# Properties predicted by machine learning for real and hypothetical materials (not first-principles results)

ML-HSE06 gives Mg_Sn in TiSn3O8 (Immm, #71) (remark: further charges may be stable) an ε(0/+) − Ev of 0.55 eV. ML-DD-RSH-CAM predicts that Se vacancy in K2Se (Fm-3m) (remark: further charges may be stable) has an ε(0/+) − Ev of 3.41 eV. ML-HSE06 gives Al_Zn in ZnSn2O5 (Cmcm, #63) (remark: further charges may be stable) an ε(0/+) − Ev of 2.74 eV. ML-HSE06 gives H_i in BiVO4 (I41/a, #88) (remark: further charges may be stable) an ε(0/+) − Ev of 2.02 eV. ML-r2SCAN with HSE06 band edges gives Cl_O in Ta9VO25 (I-4, #82) (remark: further charges may be stable) an ε(0/+) − Ev of 2.90 eV. ML-HSE06 gives N_O in CsSm(CO3)2 (C2/c, #15) (remark: further charges may be stable; 4f levels left out) an ε(0/+) − Ev of 0.50 eV. ML-HSE06 gives H_i in Li3AuS2 (Ibam, #72) (remark: further charges may be stable) an ε(0/+) − Ev of 1.52 eV. ML-r2SCAN with HSE06 band edges predicts that Al_Be in BeSiAsP (Cc, #9) (remark: further charges may be stable) has an ε(0/+) − Ev of 1.63 eV. ML-HSE06 predicts that Ge_Se in Ge3Se4 (P-1, #2) (remark: further charges may be stable) has an ε(0/+) − Ev of 0.47 eV. ML-r2SCAN+rVV10 with HSE06 band edges gives Ta on Te's site in Ag3TaTe3Se (R3m) (remark: further charges may be stable) an ε(0/+) − Ev of 0.42 eV. ML-DD-RSH-CAM predicts that P on Li's site in LiSrP (P-6m2) (remark: further charges may be stable) has an ε(0/+) − Ev of 0.98 eV. ML-HSE06 gives Sb_Sn in Cu6Zn3Sn3Se4S8 (Cm, #8) (remark: further charges may be stable) an ε(0/+) − Ev of 0.50 eV.